Estimated by a model fitted to DFT

[estimated r2SCAN+rVV10] Cu3Au (111)/Ga2O3 (100) (β-gallia type) (remark: this method failed a lab check: a work of adhesion's change between two substrates): work of separation = 0.7 J/m²
[estimated r2SCAN+rVV10] CoGe2 (110)/NiAl (110) stack: work of separation = 2.7 J/m²
[estimated r2SCAN+rVV10] TaRu (110)/TiAl (101) stack: work of separation = 4.2 J/m²
[estimated r2SCAN+rVV10] Sr (111)/Si-ended 312 MAX-structured Ti3SiC2 (0001) (remark: this method has passed no lab check, and failed one on pairs that react): work of separation = 2.3 J/m²